# A fitted model's guesses for materials that may not exist

ML MoSSe (Se side down) supported on NiTe<sub>2</sub> by ML-r²SCAN+rVV10 with HSE06 band edges (remark: this method failed a lab check) → electron injection barrier 0.96 eV
YScSiS in Cmcm, no. 63 by ML-DFT (r2SCAN) → heat of formation -1.57 eV/atom
P4/mmm TiAl(001) on P42/mnm NiF2(100) by ML-r²SCAN+rVV10 with HSE06 band edges (remark: this method failed a lab check) → electron injection barrier 2.53 eV
(221)-oriented Dy<sub>7</sub>Ga<sub>15</sub>FeNi<sub>2</sub>Ge<sub>7</sub> surface in Cmcm, no. 63 by ML-DFT (r2SCAN) → WF 4.07 eV